Predictions of a model fitted to DFT for known or invented materials

Q: What does ML-HSE06 give for a substitutional boron impurity at the silicon site (B_Si) in rhombohedral O25P6Si5 (space group R-3) (remark: further charges may be stable)?
A: The transition level above valence band (0/-1) is 1.1 eV.

Q: What does ML-r²SCAN+rVV10 give for the (510) surface of Nb3Ag5 (space group C2/m)?
A: The work function is 4.5 eV.

Q: What does ML-r²SCAN+rVV10 with HSE06 band edges give for orthorhombic PbO(100) contacted by orthorhombic RuB2(001) (remark: this method failed a lab check)?
A: The electron barrier is 0.3 eV.

Q: What does ML-r²SCAN, quasi-harmonic to first order give for tetragonal AgOs4Pd3Zr7 (space group P4/mmm)?
A: The mean linear thermal expansion at 300 K by r2SCAN is 8 10⁻⁶/K.